Rough figures, taken from calculations and perturbed at random.

Using approximate hybrid DFT (HSE06), we find that the binding energy for neutral defects (energy released on pairing) for the complex formed by substitutional carbon and substitutional nitrogen (C_Ge–N_Ge) in diamond-cubic Ge is 0.7 eV.
We report the approximate HSE06 with spin–orbit coupling energy change on segregation from the bulk for P for Ge in the film (site 3, with 5 Ti and 2 Ge as neighbours) at a contact of amorphous Ti0.50(Si,Ge)0.50 on Si0.5Ge0.5, sample 3 as about -1.75 eV.
Our approximate hybrid DFT (HSE06) estimate of the binding energy for neutral defects (energy released on pairing) for the complex formed by yttrium-site zirconium and an yttrium vacancy defect (Zr_Y–Vac_Y) in cubic Y2O3 is about 3.58 eV.
With exchange and correlation described by approximate hybrid DFT (HSE06), the metastable (4-/3-) transition level below the conduction band for the complex formed by zirconium-site hafnium and a zirconium vacancy defect (Hf_Zr–Vac_Zr) in monoclinic ZrO2 (remark: Hf_Zr–v_Zr can rearrange into a lower defect) is about 3.72 eV.
The (2+/3+) triple donor level below the conduction band that approximate hybrid DFT (HSE06) assigns to the complex formed by zirconium-site calcium and oxygen-site chlorine (Ca_Zr–Cl_O) in m-ZrO2 (remark: the host may rearrange around Ca_Zr–Cl_O(+3); Ca_Zr–Cl_O(+3) may not be converged; the host may rearrange around Ca_Zr–Cl_O(+2); a lower state of Ca_Zr–Cl_O(+2) may be missing) is about 4.52 eV.
This section concerns Si0.5Ge0.5 on (001) Si with Mg substitution for either Ge or Si at the interface (0.84×10¹⁴ per cm²) (remark: the alloy is an ordered stand-in), whose ΔE_seg (bulk Si → interface) in approximate DFT (r2SCAN) is -0.5 eV.
Note on the complex formed by oxygen-site fluorine and a zirconium vacancy defect (F_O–Vac_Zr) in zircon-type ZrSiO4: metastable (2-/1-) double acceptor level below the conduction band with approximate hybrid DFT (HSE06) is 3.9 eV.
For Pt3Sn(111) on PtCoO2(01−12) (delafossite structure), we find the approximate r2SCAN+rVV10 work of separation (WoS) to be about 1.7 J/m^2.
The approximate DFT (r2SCAN) value of the E_m (3D) for vacancy-mediated silicon diffusion on the tantalum sublattice in rock-salt TaC (Fm-3m, No. 225) (remark: The lowest form has the vacancy as far from the guest as the definition allows, so they may repel, and be kept together only by the definition) is about 4.03 eV.
Note that the approximate hybrid DFT (HSE06) binding energy for neutral defects (energy released on pairing) for the complex formed by magnesium-site boron and oxygen-site nitrogen (B_Mg–N_O) in MgO (Fm-3m, No. 225) is about 5.14 eV.
Within the approximate r2SCAN (VASP, relaxed) approximation, the ΔΦ_Bn for As substituting for Si in atomic plane 3 of the interface between amorphous Ni0.50(Si,Ge)0.50 and Si0.5Ge0.5 (site 1, coordinated by 2 Ge and 2 Si, sample 1) takes the value about -0.46 eV.
The approximate DFT (r2SCAN) result for the E_m (3D) of cobalt hopping between interstitial positions in bixbyite In2O3 (Ia-3, No. 206, +2 charge state, unpaired electrons: 3) is 1.04 eV.
With the approximate hybrid DFT (HSE06) functional, the binding energy for neutral defects (energy released on pairing) for La on Hf's site next to interstitial H in HfO2 (Pca21) works out to about 4.66 eV.
The predicted binding energy for neutral defects (energy released on pairing) for the complex formed by gallium-site calcium and interstitial lithium (Ca_Ga–Li_i) in beta-Ga2O3, using approximate hybrid DFT (HSE06), is about 4.46 eV.
According to approximate DFT (r2SCAN), the binding energy for Al_Ge¹⁻ + N_Ge¹⁺ → (Al_Ge-N_Ge)⁰ (energy released on pairing) for the complex formed by substitutional aluminum and substitutional nitrogen (Al_Ge–N_Ge) in diamond-cubic Ge (Fd-3m, No. 227) equals 1.28 eV.
The approximate hybrid DFT (HSE06) ΔE_seg (bulk Si → interface) for Si0.5Ge0.5 on (111) Si with Mg substitution for either Ge or Si at the interface (1.95×10¹⁴ per cm²) (remark: the alloy is an ordered stand-in) is -0.5 eV.
As for the complex formed by a hafnium vacancy defect and an oxygen vacancy defect (Vac_Hf–Vac_O) in ordered Hf0.5Zr0.5O2 (Pc, No. 7, an ordered alloy) (remark: the host may rearrange around v_Hf–v_O(+2); a lower state of v_Hf–v_O(+2) may be missing; v_Hf(0) can rearrange into a lower defect; the host may rearrange around v_Hf(0); v_Hf can rearrange into a lower defect), the binding energy for Vac_Hf⁰ + Vac_O²⁺ → (Vac_Hf-Vac_O)²⁺ (energy released on pairing) with approximate DFT (r2SCAN) comes out at about 1.30 eV.
